Predictions of a model fitted to DFT for materials that may not exist (not calculations):

ZnSe/Si₀.₈₁₂₅Ge₀.₀₆₂₅Sn₀.₁₂₅, pseudomorphic on Si(001) | ML-HSE06 + SOC (remark: this method failed a lab check) | electron barrier from the first layer into the second: -0.28 eV
a-(TeO₂)₀.₇₄₂(Nb₂O₅)₀.₁₇₆(Al₂O₃)₀.₀₆₃(Ta₂O₅)₀.₀₁₉ | ML-r²SCAN+rVV10 (remark: a learned potential made the glass) | formation energy: -1.88 eV/atom
rhombohedral Y₂GdRbSiGe (R3̄m) | ML-r2SCAN | formation energy: -0.55 eV/atom
TiAl(101)–orthorhombic perovskite-structured LaGaO₃(100) interface | ML-r²SCAN+rVV10 with HSE06 band edges | electron barrier: 1.35 eV